Surrogate-model predictions

With ML-estimated r2SCAN+rVV10, we obtain for AlF$_3$ (01$\bar{1}$2)/BaHCl (001) a work of separation of 0.4 J/m².
With ML-estimated r2SCAN+rVV10, we obtain for PdCu$_3$ (100)/NbGa$_3$ (101) a work of separation of 3.3 J/m².
Calculations on P6422 TaSi2(10-10) on P4/mbm Mo3B2(100) with ML-estimated r2SCAN+rVV10 yield a work of separation of 4.8 J/m².
Calculations on WB$_2$ (0001)/InS (101) with ML-estimated r2SCAN+rVV10 (remark: this method failed a lab check: work of separation) yield a work of separation of 3 J/m².
Calculations on bcc W (111)/SiC (110) (F$\bar{4}$3m) with ML-estimated r2SCAN+rVV10 (remark: this method failed a lab check: work of separation) yield a work of separation of 3.8 J/m².
Calculations on an Ag (111) coating on NaTaO$_3$ (010) with ML-estimated r2SCAN+rVV10 (remark: this method failed a lab check: a work of adhesion's change between two substrates) yield a work of separation of 0.5 J/m².
Calculations on AlB$_2$ (10$\bar{1}$2)/KN$_3$ (001) with ML-estimated r2SCAN+rVV10 (remark: this method failed a lab check: work of separation) yield a work of separation of 1.1 J/m².
Calculations on NdPt$_2$ (110)/YIr$_2$ (100) with ML-estimated r2SCAN+rVV10 yield a work of separation of 3.7 J/m².